Estimates from a network trained on simulations for known or invented materials (not first-principles results).

[ML-r²SCAN] V3Sn on GaN(0001): interfacial energy = 0.8 J m⁻²
[ML-r²SCAN] Hf12W13 in P-1, (1-10) surface plane: surface energy σ = 2.6 J m⁻²
[an ML model of the study of adsorption in HSE06+D4 (starting from r2SCAN's structures)] LaScPd2BiSb in P-4m2, (112) surface: adsorption energy ΔE_S calculated with HSE06+D4 = -2.1 eV
[ML-r2SCAN, quasi-harmonic to first order] Sc4Ge2C in I4/mmm: r2SCAN-calculated average linear thermal expansivity at T = 300 K = 10 ppm/°C
[ML-r²SCAN] CoIr3Si4 in Im-3m, (211) surface plane: work function Φ = 4.9 eV
[ML-r²SCAN] RbAgSe3 in C2/c: r2SCAN electronic dielectric constant = 7.6
[ML-rev-vdW-DF2] CaYSeS in R3m: E_form = -2.1 eV/atom
[ML-r²SCAN] LaYSc10Se12 in P-6m2: E_form = -1.9 eV/atom
[ML-r²SCAN] TaNb2Pd2 in Pnma: plasma frequency = 4.4 eV
[ML-r2SCAN+rVV10] AlZn5SnAs5 in Cmc21: effective mass of holes = 0.5 m_e
[ML-r2SCAN+rVV10] a-Ti0.6Ta0.2Zr0.2Ox (remark: a learned potential made the glass): formation energy E_f = -3.3 eV/atom
[ML-r2SCAN+rVV10 with HSE06 band edges] hexagonal Ho(10-10)/cubic ZnS(110) (remark: this method failed a lab check; 4f levels left out): Schottky barrier Φn = 1.1 eV
[ML-r²SCAN] BaBiO3 in C2/m, neutral O vacancy, O-rich: defect formation enthalpy ΔHf = 1.8 eV
[ML-DD-r2SCANH with spin-orbit coupling] RbAgNiS2 in Pnma: estimated bandgap = 2.0 eV
[ML-r2SCAN+rVV10] BaSc4Te3Se3 in Cc: bulk modulus B = 50 GPa
[ML-r²SCAN] RhAl2Sn7 in I4/mmm: bulk modulus B = 66 GPa
[ML-r2SCAN+rVV10, averaged at 300 K] NiTi2O2(AsO4)2 in P21/c: mean hole effective mass mh* = 7 m_e
[ML-r2SCAN+rVV10] a-Ta0.73Mg0.27Ox (remark: a learned potential made the glass): formation energy E_f = -3.0 eV/atom
[ML-r2SCAN+rVV10] cubic CdS(111)A/trigonal ZrTe2(0001) (remark: this method failed a lab check): work of separation = 0.4 J m⁻²
[ML-r²SCAN] Mg2Ru3Pd6Sn in P4/mmm: bulk modulus B = 168 GPa
[ML-HSE06 + spin-orbit coupling] HgCdS (43.75% Hg)/InAlAs (25% In) heterojunction, coherently strained to (001)-oriented InP (remark: this method failed a lab check): valence band lineup (Hg0.4375Cd0.5625S measured from In0.25Al0.75As) = -0.7 eV
[ML-r2SCAN+rVV10] CaAu2Bi2 in P21/m, (100) surface: work function Φ = 4.1 eV
[ML-DD-RSH-CAM] KGe in C2/c, aluminum at the germanium position (remark: further charges may be stable): trap level Et − Ev (0/-) = 1.0 eV
[ML-r2SCAN+rVV10 with HSE06 band edges] CuAu(101) in contact with ThO2(110) (fluorite structure): Schottky barrier Φn = 3.6 eV
[ML-r2SCAN with HSE06 band edges] NbIr on AlSb(110) (remark: this method failed a lab check): Schottky barrier Φn = 0.9 eV
[ML-HSE] Ba2Sr4V6O21 in Fddd: optical dielectric constant = 3.3
[an ML model of the study of adsorption in HSE06 (starting from r2SCAN's structures)] MnTi7O16 in Pmm2, (132) surface plane: S adsorption energy (HSE06) = 0.5 eV
[an ML model of a dielectric-dependent hybrid + spin-orbit coupling] LaAl0.5Y0.5O3/KNbO3 heterojunction, coherently strained to (001)-oriented LaScO3 (remark: this method failed a lab check): conduction band lineup (KNbO3 measured from LaAl0.5Y0.5O3) = -3.6 eV
[ML-r2SCAN+rVV10] CaPbO3 in Cm: estimated bandgap = 1.2 eV
[ML-HSE] MgV4O9 in P4/n: estimated bandgap = 3.8 eV
[ML-r2SCAN+rVV10 with HSE06 band edges] tetragonal AlInP2(112) [zincblende (110)] on an orthorhombic SrZrO3(001) substrate, coincidence cell 3: valence band lineup (AlInP2 measured from SrZrO3) = 3.1 eV
[ML-r2SCAN+rVV10 with HSE06 band edges] monoclinic Nb2O5(001) on a cubic BaSnO3(110) substrate, coincidence cell 2: valence band lineup (Nb2O5 measured from BaSnO3) = 0.0 eV